Calculated results with some random noise added

- rhombohedral lithium metatantalate (space group No. 161), migration of the vanadium interstitial, q=+5: approximate r2SCAN (remark: The lowest form's or the saddle's largest moves, in the smaller cell and then in HSE06, add up to over 0.8 Å, so HSE06's value is less sure) migration barrier in all three dimensions 3.42 eV
- SnO (space group P4/nmm), N migration by the vacancy mechanism, tetragonal, on O's site, paired with a vacancy of O, charge +1: approximate r2SCAN migration enthalpy (within the (0 0 1) plane) 1.29 eV
- NiSi (space group Pnma), B on the Si site paired with a Si vacancy, orthorhombic: approximate r2SCAN migration barrier (along [0 1 0]) 1.08 eV
- Si2N2O, Sn atom at an interstitial site in charge state +2, orthorhombic: approximate r2SCAN migration barrier (along [0 0 1]) 1.15 eV
- monoclinic ZrO2, Ni interstitial with charge 0: approximate r2SCAN diffusion barrier (within the (1 0 0) plane) 1.21 eV
- HfSiO4, interstitial Cl [+1], zircon-type: approximate HSE06 (remark: The lowest form's or the saddle's largest moves, in the smaller cell and then in HSE06, add up to over 0.8 Å, so HSE06's value is less sure) diffusion barrier (along [0 0 1]) 0.06 eV
- TaC (space group Fm-3m), migration of interstitial He, rock-salt: approximate r2SCAN hopping barrier for long-range diffusion (in all three dimensions) 0.47 eV
- YF3 (space group Pnma), +2 state of Mg_int, orthorhombic: approximate r2SCAN migration barrier (along [0 1 0]) 1.84 eV
- ZnSe (space group F-43m), Cu migration by the vacancy mechanism, zinc-blende, on Zn's site, paired with a vacancy of Zn, charge -2, unpaired electrons: 1: approximate HSE06 activation energy for migration (in all three dimensions) 1.79 eV
- GaN, O_N bound to a nearest-neighbour N vacancy in charge state +2, wurtzite: approximate HSE06 (remark: The guest and the vacancy have formal charges of one sign, so they may repel, and be kept together only by the definition) long-range migration barrier (within the (0 0 1) plane) 4.23 eV
- SiC, Mo_int in charge state +1, 4H, unpaired electrons: 1: approximate r2SCAN rate-limiting migration barrier (within the (0 0 1) plane) 3.55 eV
- YOF, Hf_int with charge +2, rhombohedral, unpaired electrons: 2: approximate HSE06 (remark: If the spin changes on the way, to 0 unpaired electrons, the barrier in r2SCAN could be as low as 3.91 eV) activation energy for migration (within the (0 0 1) plane) 3.91 eV
- zircon, ZrSiO4, Co interstitial in the +3 charge state: approximate HSE06 (remark: At the highest saddle the closed shell isn't the lowest electronic state; If the spin changes on the way, to 4 unpaired electrons, the barrier in r2SCAN could be as low as 1.07 eV; If the spin changes on the way, to 4 unpaired electrons, the barrier in HSE06 could be as low as 0.86 eV; If the spin changes on the way, to 2 unpaired electrons, the barrier in r2SCAN in the smaller cell could be as low as 1.23 eV) energy barrier for diffusion (excluding formation) (along [0 0 1]) 2.01 eV
- InGaAs2, substitutional S on the As sublattice diffusing with a As vacancy, q = +2, ordered zinc-blende: approximate r2SCAN (remark: The search reached its limit of time before it had tried every likely hop, so a lower path is likelier than usual; The guest and the vacancy have formal charges of one sign, so they may repel, and be kept together only by the definition) diffusion barrier (along [0 1 0]) 1.99 eV
- Si3N4, Hf interstitial carrying total charge +2, β-phase, unpaired electrons: 2: approximate r2SCAN migration energy (along [0 0 1]) 0.69 eV
- rock-salt MgO, vacancy-assisted Cu on Mg sites (with V_Mg) in charge state -2, unpaired electrons: 1: approximate r2SCAN (remark: The lowest form has the vacancy as far from the guest as the definition allows, so they may repel, and be kept together only by the definition) kinetic barrier to long-range diffusion (in all three dimensions) 1.88 eV